These calculated values have been blurred a little, so none is exact.

Using approximate HSE06, we find that the binding energy of the complex (neutral defects, energy cost of separating the pair) for Ga on Zn's site next to N on O's site in InGaZnO4 (P2/m, an ordered alloy) is about 1.80 eV.
The predicted conduction band lineup (film measured from the substrate) for Cu3AsS4(110) on an AgCu2PS4(110) substrate, using approximate r²SCAN+rVV10 with HSE06 band edges, is about -1.31 eV.
Modelling In on Ge's site next to interstitial H in diamond-cubic Ge (Fd-3m) with approximate HSE06, one finds that the binding energy of the complex (p-type limit, EF = Ev, energy cost of separating the pair) is 0.73 eV.
The approximate HSE06 metastable E_CBM - E(-/2-) for Ge on Y's site next to Ge on Y's site in cubic Y2O3 (Ia-3) is 1.75 eV.
The ΔE_seg (Si0.5Ge0.5 bulk → interface) that approximate HSE06 assigns to the Si0.5Ge0.5/Si(111) heterostructure with an interfacial Ge or Si atom replaced by Zn (1.95×10¹⁴ cm⁻²) (remark: the alloy is an ordered stand-in) is about 0.1 eV.
Based on approximate r2SCAN, the E(d = 4.37 Å) − E(nearest pair) for q = 0 (lowest found) for Ca on Al's site next to Si on Al's site in wurtzite AlN (P63mc) is estimated at about 0.4 eV.
Approximate PBE0 E_CBM - E(-/2-) for an oxygen divacancy in hexagonal GeO2 (remark: at or just beyond a band edge in HSE06): 0.1 eV.
Result for cubic C(111) contacted by V(100) (remark: this method failed a lab check: a barrier's change between two metals on one substrate), approximate r²SCAN+rVV10 with HSE06 band edges level, hole Schottky barrier: about 1.8 eV.
Turning to a chlorine dopant on an oxygen site complexed with a zirconium dopant on a gallium site in β-Ga2O3 (C2/m), the approximate HSE06 binding energy of the complex (EF = Ev + Eg/2, energy cost of separating the pair) amounts to -1.06 eV.
The work of separation without relaxation for monolayer BiOI on TaS2, according to approximate r²SCAN+rVV10, is about 0.43 J/m2.
[approximate r²SCAN+rVV10] The work of separation without relaxation for the Ta(110)/ML PbI2 junction (remark: the sheet didn't stay whole) is about 2.04 J/m2.
Going by approximate HSE06, the binding energy of the complex (EF = Ev + Eg/2, energy cost of separating the pair) for a beryllium dopant on a gallium site complexed with hydrogen at an interstitial site in CuAu-I ordered InGaAs2 (ordered alloy structure) should be about 0.7 eV.
The approximate HSE06 number for the E(+/0) - E_VBM of a sulfur dopant on a nitrogen site complexed with a native nitrogen interstitial in wurtzite AlN is about 2.00 eV.
